Approximate values: calculated results with some random noise added.

At the approximate hybrid DFT (HSE06) level, the triple donor level (2+/3+) above Ev for a defect pair of B on the Ga site and a N self-interstitial in GaN is about 0.09 eV.
Using approximate hybrid DFT (HSE06), we find that the binding energy of the complex (positive means attraction) for neutral defects for Hf on Zr's site next to Ti on Zr's site in monoclinic ZrO2 (P21/c) is about 0.0 eV.
Approximate r2SCAN+rVV10 with HSE06 band edges predicts the barrier height ΦBn for Ag(001)/BaO-terminated BaSnO3(001) to be about -0.01 eV.
For a defect pair of a substitutional Bi atom and a H interstitial defect in Si, we find the approximate hybrid DFT (HSE06) binding energy of the complex (positive means attraction) for neutral defects to be about 1.8 eV.
Question: For a Σ3(111) grain boundary in Mo with its roomy atom taken out, what is the per-defect segregation energy in approximate r2SCAN (VASP, on a learned potential's structure, grain ang: 15, mesh ang: 32, relaxed ang: 10)? Answer: -3.16 eV.
Checked the approximate r2SCAN+rVV10 interface separation energy for cubic BaS(100) on top of tetragonal Zr3GeO8(001) and got 0.1 J/m².
Method: approximate HSE06 with spin–orbit coupling; property: conduction band offset Ec(ZnTe) − Ec(Zn0.75Cd0.25S0.0625Te0.9375); structure: Zn0.75Cd0.25S0.0625Te0.9375/ZnTe on ZnTe(001); value: about 0.25 eV.
